Estimates, from a fitted model

For each compound: ML-estimated band gap [electron-volts]; ML-estimated volume per atom [Å³]; ML-estimated compression modulus [GPa]; ML-estimated coefficient of linear thermal expansion [ppm/°C]; ML-estimated dielectric constant
Cs2TeS3 = 2.4, 36.0, 13, 31.5, 8
Cs2Pb0.99Ga0.01I5.99 = 1.6, 45.7, 11, 40.1, 10
CuCr0.2Al0.8O2 = 3.4, 10.43, 180, 6.7, 9
LiMg₄Os₁.₉₆C₀.₀₄H₁₃ = 3.3, 8.98, 58, 21.5, 13
IrSe₁.₈₅₂₅S₀.₀₉₇₅ = 0.8, 19.06, 120, 9.1, 19
Cd₃CaS₄ = 2.8, 24.4, 58, 7.4, 10
AlInMgTe4 = 1.9, 32.9, 28, 8.8, 10
RbAuTe₁.₂I₁.₈ = 1.5, 38.4, 16, 33.3, 11
Te₀.₄S₀.₆ = 1.7, 27.0, 16, 28.0, 17
SmBr₀.₀₅Cl₀.₉₅O = 4.9, 17.85, 80, 16.3, 13
Zn₂Sc₂Na₂GeSe₈ = 1.9, 24.4, 33, 15.3, 12
Ba2HgO5 = 2.6, 17.53, 67, 20.9, 13
AgLa₃Te₂Sb₂ = 0.48, 30.8, 53, 13.3, 22
Ca3N1.94P0.06 = 1.6, 18.69, 80, 14.3, 15
CsYMgSe3 = 2.9, 30.6, 26, 19.6, 11
Ca3In2As4 = 0.9, 25.7, 50, 14.3, 18
P212121 RbSmSiS4 = 3.5, 25.9, 26, 18.9, 11
SnSi0.2Ge0.8F6 = 5.3, 14.42, 25, 21.3, 14
SnAlAgS₄ = 2.3, 23.0, 37, 8.8, 9
ZrNa₂TeO₆ = 3.6, 11.91, 140, 10.3, 23
Sr2InSbSe5 = 1.9, 27.9, 43, 14.5, 24
Mg₁₃Sb₁₀ = 0.72, 26.6, 38, 20.1, 27
AlBBaO₄ = 6.3, 14.14, 80, 8.5, 8
Si₀.₈H₀.₂ = 1.5, 18.81, 53, 6.1, 10